Learned estimates of DFT results for possibly hypothetical materials (not simulated directly).

When Y₅AlZn₆In₂Au in P4mm is calculated with ML-DFT-r2SCAN, the cohesion energy is 3.3 eV/atom.
We ran ML-r2SCAN+rVV10 on Tl₂PbZrTe₄ in C2/c and found that its cohesion energy is 3.6 eV/atom.
We ran ML-DFT-r2SCAN on ZnAl₄As₄Te in Pmn2₁ and found that its cohesion energy is 3.5 eV/atom.
We ran ML-r2SCAN+rVV10 on CaIn₂SnTi₄ in P2/m and found that its cohesion energy is 4.2 eV/atom.
We ran ML-DFT-r2SCAN on CsLuCdS₃ in C2/c and found that its cohesion energy is 4.1 eV/atom.
We ran ML-DFT-r2SCAN on Ag₆ZrLa₅ in C2/m and found that its cohesion energy is 3.7 eV/atom.
When Tb₅P₄Se in Immm is calculated with ML-r2SCAN+rVV10, the cohesion energy is 5.9 eV/atom.
When CaLa₃Co₈Cu₉Ru₃ in R3 is calculated with ML-DFT-r2SCAN, the cohesion energy is 4.4 eV/atom.
When RuCoIn2 in Cmcm is calculated with ML-DFT-r2SCAN, the cohesion energy is 3.9 eV/atom.
When Ca₂Co₄Ge₃Sb in P4mm is calculated with ML-DFT-r2SCAN, the cohesion energy is 4.1 eV/atom.
We ran ML-r2SCAN+rVV10 on C₂₀H₁₆N₄O₁₆Yb₂ in P1̄ and found that its cohesion energy is 5.3 eV/atom.
We ran ML-DFT-r2SCAN on Sr₇CaIr₂O₁₂ in P1̄ and found that its cohesion energy is 5.4 eV/atom.
When Sn8Ge4TeSe5S10 in P1 is calculated with ML-r2SCAN+rVV10, the cohesion energy is 3.6 eV/atom.
We ran ML-DFT-r2SCAN on CaGe2O5 in Cmce and found that its cohesion energy is 5.2 eV/atom.
When Y₃AlCu₂Ge₅ in C2/m is calculated with ML-DFT-r2SCAN, the cohesion energy is 4.6 eV/atom.
We ran ML-DFT-r2SCAN on Ca₆InMg₂ in Immm and found that its cohesion energy is 2.2 eV/atom.
We ran ML-DFT-r2SCAN on La₄In₄Ir₃Pd in R3 and found that its cohesion energy is 5.0 eV/atom.
We ran ML-r2SCAN+rVV10 on HfAl₄Ni₂HgO₁₁ in R3m and found that its cohesion energy is 6.0 eV/atom.
When TaMnRuGe in F4̄3m is calculated with ML-DFT-r2SCAN, the cohesion energy is 5.7 eV/atom.
When Cs₂Li₂TiO₄ in P1̄ is calculated with ML-DFT-r2SCAN, the cohesion energy is 4.7 eV/atom.
When SrHfPtIr₂ in I4̄m2 is calculated with ML-DFT-r2SCAN, the cohesion energy is 6.4 eV/atom.
When LiTlY in P-6m2 is calculated with ML-DFT-r2SCAN, the cohesion energy is 3.0 eV/atom.
We ran ML-DFT-r2SCAN on Mg₃OsO₅ in Pnma and found that its cohesion energy is 5.3 eV/atom.
We ran ML-DFT-r2SCAN on Sr₃In₇Sn₄ in C2/m and found that its cohesion energy is 2.9 eV/atom.